* BaNd₂O₄ (space group Cmcm): ML-r2SCAN (remark: 4f levels left out) estimated min. direct gap 3.20 eV
* HSeO₃F (space group P2₁2₁2₁): ML-HSE06 estimated min. direct gap 5.98 eV
* MgCd₂SeTe₂ (space group Pa3̄): ML-GW (G0W0 from r2SCAN) estimated min. direct gap 2.37 eV
* Li₂HfTeO₆ (space group R3): ML-PBEsol estimated min. direct gap 3.48 eV
* Cs₄Fe₂Se₅ (space group P1̄): ML-HSE06 estimated min. direct gap 2.18 eV
* Ca4Mg2Sn2PoS9 (space group P2221): ML-HSE06 estimated min. direct gap 1.37 eV
* NbTeCl₃ (space group P2/c): ML-r2SCAN+rVV10 estimated min. direct gap 0.92 eV
* C15H15ClN4 (space group P21/m): ML-HSE06 estimated min. direct gap 3.86 eV